Properties predicted by machine learning for real and hypothetical materials (not first-principles results):

Calculations on the (112) surface of NiCu in P4/mmm with ML-BEEF-vdW, on RPBE's structures yield a S adsorption energy (BEEF-vdW) of -1.9 eV. Calculations on the (101) facet of Zn2Ir9Be7 in I-42m with ML-RPBE yield a CH3 adsorption energy (RPBE) of 0.4 eV. Calculations on the (210) surface of Ti4VCo5 in P4/mmm with an ML model of the study of adsorption in HSE06 (starting from r2SCAN's structures) yield a ΔE_N* (HSE06) of -2.6 eV. With an ML model of the study of adsorption in HSE06 (starting from r2SCAN's structures), we obtain for the (102) facet of BaIrAuGa2 in P4/mmm an adsorption energy E_ads of CO calculated with the HSE06 hybrid functional of -1.9 eV. With an ML model of the study of adsorption in HSE06 (starting from r2SCAN+rVV10's structures), we obtain for the (221) facet of Ni5Be3 in Cmmm an adsorption energy E_ads of CO calculated with the HSE06 hybrid functional of -2.2 eV. With ML-RPBE, we obtain for the (001) surface of Ni4TeIr3Se12 in C2/m an adsorption energy of atomic oxygen at the GGA-RPBE level of 1.8 eV. Calculations on the (011) surface of SrSc2O4 in P21/m with an ML model of the study of adsorption in HSE06 (starting from r2SCAN's structures) yield a ΔE_H* (HSE06) of 1.0 eV. With an ML model of the study of adsorption in HSE06 (starting from r2SCAN's structures), we obtain for the (411) facet of Mo5Si3 in I4/mcm a ΔE_O* (HSE06) of -1.5 eV. Calculations on the (101) facet of LaAl5Si in P4/mmm with ML-BEEF-vdW, on RPBE's structures yield an adsorption energy ΔE_ads of OOH calculated with the BEEF-vdW functional of 2.1 eV. Calculations on the (010) facet of Ni2Ge in Pnma with ML-r²SCAN yield an energy of adsorption of NH3 (r²SCAN meta-GGA) of -0.8 eV. With ML-r²SCAN, we obtain for the (113) facet of YScZn6 in P4/mmm an energy of adsorption of H2O (r²SCAN meta-GGA) of -0.9 eV. With an ML model of the study of adsorption in HSE06+D4 (starting from r2SCAN's structures), we obtain for the (021) facet of AlZnGaCo in Imm2 a ΔE_ads(CO) at the HSE06-D4 level of -1.8 eV. With ML-r²SCAN, we obtain for the (001) facet of Eu2CoNi2As3 in Immm a r2SCAN-calculated sulfur adsorption energy ΔE_S of -1.7 eV. With an ML model of the study of adsorption in HSE06+D4 (starting from r2SCAN+rVV10's structures), we obtain for the (01-1) facet of Sr5Ge3O11 in P-1 a HSE06+D4 adsorption energy of hydrogen of 0.7 eV. Calculations on the (001) facet of Ni3In2Al in P1 with ML-r²SCAN yield a r2SCAN-calculated hydrogen adsorption energy ΔE_H of -0.5 eV. Calculations on the (110) surface of GeCoAs2 in P4/nmm with an ML model of the study of adsorption in HSE06 (starting from r2SCAN's structures) yield a ΔE_H* (HSE06) of -0.2 eV. With an ML model of the study of adsorption in HSE06 (starting from r2SCAN's structures), we obtain for the (010) facet of Ca7ZrTi8N16 in Pm a ΔE_H* (HSE06) of -0.8 eV. Calculations on the (201) facet of CoSn(PO4)2 in P21/m with an ML model of the study of adsorption in HSE06+D4 (starting from r2SCAN's structures) yield a ΔE_ads(NH3) at the HSE06-D4 level of -1.7 eV. Calculations on the (110) facet of Zr2Ge2SbTe in P4mm with ML-RPBE yield an OH adsorption energy (RPBE) of -1.1 eV. With an ML model of the study of adsorption in HSE06 (starting from r2SCAN's structures), we obtain for the (210) surface of SrZnP2 in Pnma a ΔE_O* (HSE06) of -0.1 eV. With an ML model of the study of adsorption in HSE06+D4 (starting from r2SCAN+rVV10's structures), we obtain for the (111) surface of La2In2Ge in Cmcm a HSE06+D4 adsorption energy of sulfur of -2.5 eV. With ML-RPBE, we obtain for the (001) facet of HfVAg in I4/mmm a CO adsorption energy (RPBE) of -0.5 eV. With an ML model of the study of adsorption in HSE06+D4 (starting from r2SCAN+rVV10's structures), we obtain for the (110) surface of Ir6Te2B8Br3 in P-1 a ΔE_ads(CO) at the HSE06-D4 level of -1.1 eV. Calculations on the (210) surface of ScPtIn in Pnma with ML-BEEF-vdW, on RPBE's structures yield an adsorption energy ΔE_ads of CH3 calculated with the BEEF-vdW functional of 0.6 eV. Calculations on the (100) surface of SnSiO4 in I-4 with ML-RPBE yield an adsorption energy of atomic hydrogen at the GGA-RPBE level of -0.7 eV. Calculations on the (11-20) facet of LaV6S8 in R-3 with an ML model of the study of adsorption in HSE06+D4 (starting from r2SCAN's structures) yield a HSE06+D4 adsorption energy of oxygen of -1.0 eV. Calculations on the (001) facet of CoSi2Bi in P21/c with ML-r²SCAN yield a r2SCAN-calculated sulfur adsorption energy ΔE_S of -0.5 eV. With ML-RPBE, we obtain for the (116) facet of La12Zr2Sb6Se2O3 in I-4m2 an adsorption energy of atomic nitrogen at the GGA-RPBE level of -2.3 eV. Calculations on the (100) facet of ZrCoGe3 in Pbcm with an ML model of the study of adsorption in HSE06+D4 (starting from r2SCAN's structures) yield a HSE06+D4 adsorption energy of hydrogen of -0.5 eV. Calculations on the (101) facet of TcPt8 in I4/mmm with an ML model of the study of adsorption in HSE06+D4 (starting from r2SCAN's structures) yield a ΔE_ads(OH) at the HSE06-D4 level of -0.3 eV. With an ML model of the study of adsorption in HSE06+D4 (starting from r2SCAN's structures), we obtain for the (100) facet of Ti3Mn8Ga in Cm a HSE06+D4 adsorption energy of hydrogen of -1.0 eV. Calculations on the (112) facet of CaYMg6 in P4/mmm with ML-r²SCAN yield an energy of adsorption of NH3 (r²SCAN meta-GGA) of -1.0 eV.